These calculated values have been blurred a little, so none is exact

We ran approximate HSE06 on a nearest-neighbor pair of a zirconium atom occupying a hafnium site and silicon on the hafnium site in monoclinic HfO2 and found that its binding energy at E_F = mid-gap is 0.04 eV.
We ran approximate HSE06 on the Mg_Al-Si_Al pair in wurtzite AlN and found that its binding energy of the neutral pair is 5.72 eV.
When the nearest-neighbour pair of a single Cu atom replacing Zn and Li substituting for Zn in B4 ZnO is calculated with approximate HSE06 (remark: Li_Zn probably holds its hole too weakly here), the complex binding energy, Cu_Zn(0) + Li_Zn(-1) → Cu_Zn–Li_Zn(-1) is 0.03 eV.
When the C-on-N substitution immediately neighbouring substitutional Sn on the Ga site in wurtzite GaN (space group P63mc) is calculated with approximate HSE06 (remark: the host may rearrange around C_N(+3)), the binding energy (positive if they attract) (Fermi level at the valence band's top) is 0.22 eV.
We ran approximate HSE06 on F on O's site next to a vacancy of O in orthorhombic Si2N2O and found that its charge-conserving binding energy for F_O(+1) + v_O(0) → F_O–v_O(+1) is 0.18 eV.
We ran approximate HSE06 on a nearest-neighbor pair of an extra, interstitial hydrogen atom and a Mg_C substitution in cubic diamond (C) and found that its association energy for Mg_C(0) + H_i(+1) → Mg_C–H_i(+1) is 3.08 eV.
We ran approximate DFT-HSE06 on B on C's site next to vanadium (V, which isn't a vacancy) on Si's site in 4H-SiC (space group P63mc) and found that its binding energy of the complex ((B_C–vanadium_Si) (q = -2) formed from B_C (q = -1) + vanadium_Si (q = -1), positive = bound) is -0.62 eV.
When As on Si's site next to a vacancy of Si in diamond cubic Si is calculated with approximate HSE06, the binding energy, neutral complex from neutral partners is 1.7 eV.